Surrogate-model predictions

Crystal; Method; W_sep [J m-2]
LaRh(001) on Ta2B(001); estimated r²SCAN+rVV10; 3.06